# Machine-learning estimates for possibly hypothetical materials (not calculations)

With ML-r²SCAN+rVV10, we obtain for Na3VSe4 (Pban) a CBM effective mass of 2.8 m_e.
Calculations on Ce2O2Se (P-3m1) with ML-r2SCAN meta-GGA yield an elastic shear modulus of 51 GPa.
Calculations on the Ba0.5Ca0.5TiO3/PbTiO3 interface, pseudomorphic on PbTiO3(001) with an ML model of a dielectric-dependent hybrid + SOC (remark: this method failed a lab check) yield a conduction band discontinuity ΔE_c (positive if higher in PbTiO3) of 0.01 eV.
With ML-HSE06 hybrid DFT, we obtain for the (150) surface of Mg2Nb2O7 (Cmc21) (from the bulk band edges) an E_vac − E_VBM of 8.59 eV.
With ML-HSE06 hybrid DFT, we obtain for the Vac(O) (q = 0) defect in RbKTa2Bi2O12 (C2221) (O-rich conditions) an E_f of -0.01 eV.
Calculations on largely disordered ScMo on amorphous Al2O3 with 4.5 O/nm² between them with ML-r2SCAN meta-GGA (remark: a learned potential made the glass; this method failed a lab check) yield an effective work function of 3.34 eV.
Calculations on CuZn4S5 (I-4) with ML-r²SCAN+rVV10 (remark: without LO-TO splitting) yield a highest optical phonon frequency at Γ of 330 cm-1.
With ML-r2SCAN meta-GGA, we obtain for ScRhP(112) surface (Pnma) an E_vac − E_F of 4.04 eV.
Calculations on the Vac(Se) (q = 0) defect in Ag2ZnGeSe4 (Pmn21) (Se-rich conditions) with ML-r²SCAN+rVV10 yield an E_f of 1.74 eV.
Calculations on Zr3(CN2)F10 (C2/m) with ML-r²SCANh (remark: without LO-TO splitting) yield a highest optical phonon frequency at Γ of 2319 cm-1.
Calculations on Ba2TmRuO6 (I4) with ML-HSE06 hybrid DFT yield an electronic contribution to the dielectric constant of 5.05.
With ML-r²SCAN+rVV10, we obtain for amorphous Mg60W26Zr14 oxide (remark: a learned potential made the glass) a volumetric mass density of 5.05 g/cc.
Calculations on MoPo2O7 (Pmn21) with ML-r²SCAN+rVV10 yield a hole mass of 2.72 m_e.
With ML-r2SCAN meta-GGA, we obtain for Ga5Cu2BiO11 (P3m1) an elastic shear modulus of 59 GPa.
With ML-HSE06 hybrid DFT, we obtain for Pb2HfGeO6 (Fm-3m) a predicted band gap of 3.87 eV.
With ML-r²SCAN+rVV10, we obtain for CdBeS2 (Pna21) a bulk elastic modulus of 80 GPa.
Calculations on Hf as a dilute alloying solute in Pd with ML-r2SCAN meta-GGA yield an enthalpy of solution from the pure element of -3.78 eV.
With ML-r2SCAN meta-GGA, we obtain for a Ni2Ge/GaP(110) Schottky junction an interfacial energy of 0.96 J/m2.
With ML-HSE06 hybrid DFT, we obtain for MnTe6O13 (R-3) an electronic contribution to the dielectric constant of 4.47.
Calculations on CaB5O8(551) surface (F-43m) with ML-RPBE yield an E_ads of CO (RPBE) of -0.59 eV.
Calculations on Tc-doped Mo at 550 K with ML-r2SCAN meta-GGA yield a grain-boundary segregation free energy ΔG_seg of -0.39 eV.
With ML-r²SCAN+rVV10, we obtain for Rb6ICl5 (Pa-3) a hole mass of 6.1 m_e.
Calculations on Sc5OsZn4 (P4/mmm) with ML-r2SCAN meta-GGA yield a predicted band gap of 0.00 eV.
Calculations on the Li_P + P_Li antisite pair in SrLiAs2P3 (C222) (charge: 0) with ML-r2SCAN meta-GGA yield a total energy change on exchanging the positions of two nearby atoms of 1.47 eV.